a-Al30.9Sr4.8Si4.4O59.9 was studied in ML-r²SCAN+rVV10 (remark: a learned potential made the glass), where its Young modulus equals 118 GPa.
Within ML-r²SCAN+rVV10, amorphous germanium-arsenic-selenium-sulfur (32 at.% Ge, 25 at.% As, 25 at.% Se and 18 at.% S) (remark: a learned potential made the glass) is found to have a Young modulus of 27.4 GPa.